Machine-learning estimates, not calculations

Compound  Symmetry  Case  Method  Remark  Result
monoclinic hafnium dioxide  -  Li<sub>Hf</sub>–Ti<sub>Hf</sub>  ML-predicted hybrid DFT (HSE06)  shallow levels aren't counted  transition level above valence band (+1/0) 0.67 eV
baddeleyite (zirconium oxide)  -  S<sub>O</sub>–Be<sub>i</sub>  estimated hybrid DFT (HSE06)  shallow levels aren't counted  transition level above valence band (+8/+6) 0.71 eV
zircon (ZrSiO<sub>4</sub>)  -  N<sub>O</sub>–Zr<sub>Si</sub>  ML-predicted hybrid DFT (HSE06)  shallow levels aren't counted  transition level below conduction band (+4/+3) 5.28 eV
aluminium oxide  R-3c, No. 167  W<sub>i</sub> diffusion, corundum, 4+ charge state  estimated DFT (r2SCAN)  -  migration barrier 3.68 eV
zinc-blende GaAs  F-43m  Al on Ga's site next to a vacancy of Ga  estimated hybrid DFT (HSE06)  shallow levels aren't counted  transition level above valence band (-1/-2) 0.45 eV
α-quartz silicon dioxide  -  Sr<sub>Si</sub>–Na<sub>i</sub>  ML-estimated hybrid DFT (HSE06)  -  binding energy (positive if they attract) (Sr_Si(-2) + Na_i(+1) → Sr_Si–Na_i(-1)) 2.69 eV
cassiterite (stannic oxide)  -  C<sub>O</sub>–Ga<sub>Sn</sub>  ML-estimated hybrid DFT (HSE06)  -  binding energy (positive if they attract) (C_O(+4) + Ga_Sn(-1) → C_O–Ga_Sn(+3)) 2.92 eV
fluorite calcium fluoride  -  B<sub>Ca</sub>–Ca<sub>F</sub>  surrogate hybrid DFT (HSE06)  shallow levels aren't counted  transition level above valence band (+5/+4) 1.61 eV
gallium(III) phosphide  -  Pd<sub>i</sub> diffusion, 2+ charge state  estimated hybrid DFT (HSE06)  -  migration barrier 0.86 eV
gallium(III) nitride  -  As<sub>Ga</sub>–Co<sub>i</sub>  ML-predicted hybrid DFT (HSE06)  shallow levels aren't counted  transition level above valence band (+3/+1) 1.66 eV
4H-silicon carbide  -  Hf<sub>Si</sub>–K<sub>C</sub>  surrogate hybrid DFT (HSE06)  -  binding energy (positive if they attract) (Hf_Si(0) + K_C(-2) → Hf_Si–K_C(-2)) 0.76 eV
anatase TiO2  I41/amd  O on Ti's site next to interstitial Co  ML-predicted hybrid DFT (HSE06)  -  binding energy (positive if they attract) (O_Ti(+1) + Co_i(+3) → O_Ti–Co_i(+4)) 0.57 eV
silicon  -  interstitial Ni atom neighboring an interstitial vanadium atom  ML-hybrid DFT (HSE06)  shallow levels aren't counted  transition level above valence band (+2/+1) 0.29 eV
tetragonal strontium titanium oxide  I4/mcm, No. 140  La<sub>Sr</sub>–Zr<sub>Ti</sub>  ML-estimated hybrid DFT (HSE06)  -  binding energy (positive if they attract) (between neutral defects) -0.19 eV
gallium antimonide  -  B<sub>Ga</sub>–Ta<sub>Ga</sub>  ML-hybrid DFT (HSE06)  -  binding energy (positive if they attract) (B_Ga(0) + Ta_Ga(0) → B_Ga–Ta_Ga(0)) 0.04 eV
α-quartz germanium oxide  -  N<sub>O</sub>–Sn<sub>Ge</sub>  ML-estimated hybrid DFT (HSE06)  -  binding energy (positive if they attract) (between neutral defects) 0.06 eV
zinc(II) selenide  -  Ag<sub>Zn</sub>–Fe<sub>Zn</sub>  ML-hybrid DFT (HSE06)  -  binding energy (positive if they attract) (Ag_Zn(0) + Fe_Zn(0) → Ag_Zn–Fe_Zn(0)) 0.32 eV
cadmium telluride  -  O<sub>Te</sub>–Cr<sub>i</sub>  surrogate hybrid DFT (HSE06)  -  binding energy (positive if they attract) (O_Te(0) + Cr_i(+2) → O_Te–Cr_i(+2)) 0.24 eV
ordered Hf<sub>0.5</sub>Zr<sub>0.5</sub>O<sub>2</sub>  Pc, No. 7  Y<sub>Hf</sub>–K<sub>i</sub>, ordered arrangement of the alloy atoms  estimated hybrid DFT (HSE06)  -  binding energy (positive if they attract) (Y_Hf(-1) + K_i(+1) → Y_Hf–K_i(0)) 0.25 eV
BAs  F-43m  Re migration by the vacancy mechanism, zinc-blende, on B's site, paired with a vacancy of B, charge -2  ML-predicted DFT (r2SCAN)  -  migration barrier 3.43 eV
HfSiO4  I41/amd  Al on Si's site next to C on O's site  ML-predicted hybrid DFT (HSE06)  -  binding energy (positive if they attract) (Al_Si(-1) + C_O(+1) → Al_Si–C_O(0)) 0.8 eV
diamond-cubic Ge  Fd-3m  Sb on Ge's site next to vanadium (V, which isn't a vacancy) on Ge's site  surrogate hybrid DFT (HSE06)  -  binding energy (positive if they attract) (between neutral defects) 1.34 eV
scandium(III) oxide  Ia-3, No. 206  vacancy-mediated Te diffusion on the O sublattice, bixbyite, 2+ charge state  ML-predicted DFT (r2SCAN)  -  migration barrier 2.5 eV
wurtzite BeO  P63mc  Ga on Be's site next to Ta on Be's site  estimated hybrid DFT (HSE06)  shallow levels aren't counted  transition level above valence band (-1/-2) 8.01 eV
alpha-stannous oxide  P4/nmm, No. 129  C<sub>i</sub>–Li<sub>i</sub>  ML-hybrid DFT (HSE06)  -  binding energy (positive if they attract) (between neutral defects) 0.53 eV
zinc blende Si<sub>0.5</sub>Ge<sub>0.5</sub>  F-43m, No. 216  S<sub>Ge</sub>–F<sub>i</sub>, ordered arrangement of the alloy atoms  ML-predicted hybrid DFT (HSE06)  -  binding energy (positive if they attract) (Fermi level at mid-gap) 1.23 eV
beta-gallia  C2/m, No. 12  Nb<sub>Ga</sub>–P<sub>Ga</sub>  ML-hybrid DFT (HSE06)  -  binding energy (positive if they attract) (Nb_Ga(+1) + P_Ga(+2) → Nb_Ga–P_Ga(+3)) -0.46 eV
h-boron nitride  P6<sub>3</sub>/mmc, No. 194  As<sub>B</sub>–B<sub>N</sub>  ML-predicted hybrid DFT (HSE06)  shallow levels aren't counted  transition level above valence band (+2/+1) 0.79 eV
zinc(II) oxide  -  Ga<sub>Zn</sub>–Mn<sub>Zn</sub>  ML-predicted hybrid DFT (HSE06)  -  binding energy (positive if they attract) (Ga_Zn(+1) + Mn_Zn(+1) → Ga_Zn–Mn_Zn(+2)) -0.43 eV
ordered In<sub>0.5</sub>Ga<sub>0.5</sub>As  P-4m2, No. 115  Ni<sub>i</sub> diffusion, ordered zinc-blende, 2+ charge state  surrogate DFT (r2SCAN)  -  migration barrier 0.6 eV
Cu2O  Pn-3m  Cl on O's site next to Sc on Cu's site  ML-hybrid DFT (HSE06)  -  binding energy (positive if they attract) (Cl_O(0) + Sc_Cu(+1) → Cl_O–Sc_Cu(+1)) 1.1 eV
MgO  Fm-3m  Hf on Mg's site next to interstitial Na  surrogate hybrid DFT (HSE06)  -  binding energy (positive if they attract) (between neutral defects) 0.52 eV